Within ML-r2SCAN, quasi-harmonic to first order, Pt6Pd3Mg4Gd2 (space group P-1) is found to have a mean linear thermal expansion at 300 K by r2SCAN of 11.6 10⁻⁶/K. MgPd4Sn2 (space group R-3m) was studied in ML-PBEsol, where its bulk modulus equals 128 GPa. LiPdF3 (space group P23) was studied in ML-r2SCAN (remark: without LO-TO splitting), where its top optical phonon equals 513 cm-1. Within an ML model of the study of a defect (r2SCAN+rVV10, against HSE06's band edges), O_As in As4S4 (space group P21/c) (remark: further charges may be stable) is found to have a defect's formation energy in mid-gap, under the growth that favours it of 1.61 eV. Within ML-r2SCAN, ReScSrN4 (space group P4122) is found to have a shear modulus of 45.0 GPa. AuC5SH5Cl3 (space group P-1) was studied in ML-r2SCAN+rVV10, where its mean electron mass equals 1.97 m_e. a crystalline Ta3Ir/amorphous HfSiO4 gate stack, with 2 interfacial O atoms per nm² was studied in ML-r2SCAN (remark: a learned potential made the glass), where its unrelaxed work of separation equals 2.26 J/m². Within ML-r2SCAN and r2SCAN+rVV10, Cs5Li3La2I5Cl9 (space group P-3m1) is found to have a static permittivity of 7.0. Within ML-r2SCAN+rVV10, an In(101)/Al-ended LiAlO2(101) (γ-LiAlO2 type) stack (remark: this method failed a lab check) is found to have a work of separation of 0.91 J/m². a crystalline Mo3OsN4/amorphous ZrO2 gate stack, with 4.5 interfacial O atoms per nm² was studied in ML-r2SCAN (remark: a learned potential made the glass), where its unrelaxed work of separation equals 3.69 J/m². Within ML-rev-vdW-DF2, CaSc4Si7Pb7Se26 (space group Cmmm) is found to have an energy of formation of -0.81 eV/atom. Within ML-HSE06 on a learned potential's paths, Pb_i migration in Y2PbO4 (space group Pnma) (ion charge: 2, path: the easiest) is found to have a migration barrier of 0.35 eV.